These calculated values have been blurred a little, so none is exact

* α-Al2O3 in R-3c, first-neighbour pair formed by the O vacancy and Mg on the Al sublattice: approximate HSE06 stabilization energy of the pair in Mg_Al(-1) + v_O(0) → Mg_Al–v_O(-1) 0.09 eV